Machine-learning estimates, not calculations

## MgCu2-type NdPt₂ (111)/B1 HoS (100)
ML-r2SCAN+rVV10 results
work of separation (WoS): 1.92 J m⁻²